Calculated results with some random noise added

[approximate HSE06] garnet Y3Al5O12, interstitial Li atoms, q = +1: long-range migration barrier (in all three dimensions) = 0.24 eV
[approximate HSE06] monoclinic ZrO2, Ge on Zr's site next to Mg on Zr's site: equilibrium binding energy at the conduction band's bottom = -0.23 eV